# A fitted model's guesses for materials that may not exist

Al on Ge's site in Ge7Si9 (space group Pm) was studied in ML-r2SCAN with HSE06 band edges (remark: further charges may be stable), where its (0/−1) level relative to the valence band maximum equals 0.01 eV.
Within ML-DD-RSH-CAM, As_P in CdP2 (space group P43212) (remark: further charges may be stable) is found to have a (0/−1) level relative to the valence band maximum of 2.00 eV.
Within ML-HSE06, Mn on Gd's site in GdScS3 (space group Pnma) (remark: further charges may be stable) is found to have a (0/−1) level relative to the valence band maximum of 0.49 eV.
N on O's site in RbPO3 (space group P21/c) was studied in ML-r2SCAN with HSE06 band edges (remark: further charges may be stable), where its (0/−1) level relative to the valence band maximum equals 2.70 eV.
As_S in Ag6Cd3Ge3S5Se9 (space group P-1) was studied in ML-r2SCAN with HSE06 band edges (remark: further charges may be stable), where its (0/−1) level relative to the valence band maximum equals 0.63 eV.
Within ML-HSE06, V_Ag in Ag6As4Hg3S12 (space group R3) (remark: further charges may be stable) is found to have a (0/−1) level relative to the valence band maximum of 0.09 eV.
Li_Mg in Ba2C6MgN6O6 (space group R-3) was studied in ML-r2SCAN with HSE06 band edges (remark: further charges may be stable), where its (0/−1) level relative to the valence band maximum equals 1.22 eV.
Within ML-r2SCAN with HSE06 band edges, C_Te in ordered BeTe0.75Se0.25 (space group P-4m2) (remark: further charges may be stable) is found to have a (0/−1) level relative to the valence band maximum of 0.26 eV.
Within ML-HSE06, Sb on Al's site in Ba3Sr9Al4Sb12 (space group I-4m2) (remark: further charges may be stable) is found to have a (0/−1) level relative to the valence band maximum of 0.92 eV.
Within ML-r2SCAN with HSE06 band edges, Si on As's site in Sr3AlTe2AsS6 (space group I-42d) (remark: further charges may be stable) is found to have a (0/−1) level relative to the valence band maximum of 0.68 eV.
Mg_Se in BiNa3Se3 (space group Pnma) was studied in ML-HSE06 (remark: further charges may be stable), where its (0/−1) level relative to the valence band maximum equals 2.09 eV.
Within ML-r2SCAN+rVV10 with HSE06 band edges, Zn on Si's site in SiSe2 (space group Ibam) (remark: further charges may be stable) is found to have a (0/−1) level relative to the valence band maximum of 0.98 eV.
Within ML-HSE06, Li on Cd's site in Cd5TeS4 (space group I-4m2) (remark: further charges may be stable) is found to have a (0/−1) level relative to the valence band maximum of 0.10 eV.
Within ML-r2SCAN+rVV10 with HSE06 band edges, Li_Mg in Mg3SSe2 (space group Cc) (remark: further charges may be stable) is found to have a (0/−1) level relative to the valence band maximum of 1.25 eV.
Within ML-DD-RSH-CAM, In on Sn's site in In4SnO7 (space group Pmn21) (remark: further charges may be stable) is found to have a (0/−1) level relative to the valence band maximum of 2.40 eV.
Within ML-r2SCAN with HSE06 band edges, Mg on In's site in Cs3InAs2 (space group P21/c) (remark: further charges may be stable) is found to have a (0/−1) level relative to the valence band maximum of 0.53 eV.